strontium zincate (SrZnO2) [Pnma], substitutional I impurity at the O site by ML-HSE06 (remark: further charges may be stable) -> ε(+1/0) − E_v 3.78 eV
orthorhombic SrRuO3(010) on cubic LaAlO3(110) by ML-r2SCAN+rVV10 with HSE06 band edges (remark: this method failed a lab check) -> φ_Bn 2.22 eV
Co3LaO6 [Cmcm], (021) face, from the bulk band edges by ML-r2SCAN -> valence band maximum below the vacuum level 5.44 eV
ordered Sr0.75Ca0.25Ge2 [R32], (11-20) face by ML-RPBE -> DFT-RPBE adsorption energy E_ads of H -0.10 eV
iron tetraphosphide (FeP4) [P21/c], substitutional O impurity at the P site, growth conditions giving the lowest defect formation energy by ML-r2SCAN with HSE06 band edges (remark: further charges may be stable) -> formation energy for E_F in the middle of the band gap 2.20 eV
CoSi4Ni2Au6S13 [C2] by ML-GW (G0W0 from r2SCAN) -> estimated electronic band gap 1.18 eV
ML PbI2/CoSi2(110) by ML-r2SCAN+rVV10 -> energy per unit area to separate the interface into unrelaxed slabs 0.24 J/m^2
MgLa2Te4 [Pn-3m] by ML-r2SCAN -> electronic part of the relative permittivity at the r²SCAN level 7.86
a-Ta2O5–TeO2–Nb2O5 (61.7 mol% Ta2O5, 33.3 mol% TeO2, 5 mol% Nb2O5) by ML-r2SCAN with HSE06's shift (remark: a learned potential made the glass; this method failed a lab check) -> estimated E_g (Tauc) 4.28 eV
barium aluminum oxide (BaAl2O4) [P21/m], substitutional K impurity at the Ba site by ML-r2SCAN with HSE06 band edges (remark: further charges may be stable) -> ε(0/-1) − E_v 1.04 eV
PtCu6Zn7Al2La [Fm-3m] by ML-r2SCAN -> estimated electronic band gap 0.00 eV
Y5Mn4C9 [P-6m2] by ML-r2SCAN -> room-temperature resistivity 106 micro-ohm cm
a-PbO–Ta2O5 (83.7 mol% PbO, 16.3 mol% Ta2O5) by ML-r2SCAN+rVV10 (remark: a learned potential made the glass) -> formation energy per atom -1.98 eV per atom
RuAl3O6 [C2] by ML-r2SCAN -> m_h* 6.9 mₑ
a-SiO2–Ta2O5 (91.9 mol% SiO2, 8.1 mol% Ta2O5) by ML-r2SCAN (remark: a learned potential made the glass) -> formation energy per atom -2.93 eV per atom
ZrMo2 on GaN(000-1) by ML-r2SCAN with HSE06 band edges (remark: this method failed a lab check) -> φ_Bn 0.46 eV